# Output of a DFT surrogate (not first-principles results)

CuAl on Si(111) by ML-r2SCAN with HSE06 band edges (remark: this method failed a lab check) -> E_c − E_F at the interface 0.59 eV
Ag3In on Ge(001) by ML-r2SCAN with HSE06 band edges (remark: this method failed a lab check) -> E_c − E_F at the interface 0.66 eV
Si(111) contacted by ZrB2 by ML-r2SCAN with HSE06 band edges (remark: this method failed a lab check) -> E_c − E_F at the interface 0.41 eV
GdB2 on AlN(0001) by ML-r2SCAN with HSE06 band edges (remark: this method failed a lab check; 4f levels left out) -> E_c − E_F at the interface 2.72 eV